LaAlO$_{3}$/AgTaO$_{3}$ heterostructure, coherently strained to (001)-oriented LaAlO$_{3}$ | an ML model of a dielectric-dependent hybrid+SOC (remark: this method failed a lab check) | VBO (LaAlO$_{3}$ − AgTaO$_{3}$) -0.9 eV
amorphous Si$_{0.89}$Y$_{0.11}$O$_{1.46}$N$_{0.32}$ | ML-r2SCAN+rVV10 (remark: a learned potential made the glass) | Young's modulus 94 GPa
Ti$_{2}$I$_{5}$Br (space group Amm2, orthorhombic) | ML-r2SCAN+U+rVV10 | bulk modulus 14 GPa
C$_{4}$H$_{4}$Br$_{2}$O$_{2}$ (space group Pbca, orthorhombic) | ML-r2SCAN+rVV10 | electron effective mass m* 4 m_0